ML estimates for possibly hypothetical materials (not first-principles results):

ML-r²SCAN+rVV10 run on Cl2F3Rb5 [No. 12] finished: mh* (DOS) = 11.7 m₀
ML-r2SCAN meta-GGA run on CdH8Hg6O4 [No. 2] finished: r2SCAN gap without SOC = 1.61 eV
ML-r²SCAN+rVV10 run on amorphous Al77Ba15B8 oxynitride with 31% N (remark: a learned potential made the glass) finished: average nearest-neighbor bond length = 2.068 Å
ML-r²SCAN+rVV10 run on Sr2RhIn3Bi4 [P-4m2] finished: lowest plasmon energy = 11.5 eV
ML-r2SCAN meta-GGA run on B4CrMg [No. 72] finished: imaginary part of the interband dielectric function at 0.75 eV = 24.8
ML-r2SCAN meta-GGA run on Zn8Ag5Ge8Rh35 [P4/m] finished: lowest plasmon energy = 19.3 eV
ML-r2SCAN meta-GGA run on YInO3 [P-42m] finished: predicted Eg (with SOC) = 2.67 eV
ML-r2SCAN meta-GGA run on AgNb5 [No. 189] finished: reflectance dip wavelength = 423 nm